{"formula": "Ge–Te–Se glass (15 at.% Ge, 31 at.% Te and 54 at.% Se)", "xc": "ML-r2SCAN+rVV10", "remark": "a learned potential made the glass", "Young's modulus E [GPa]": 15.5}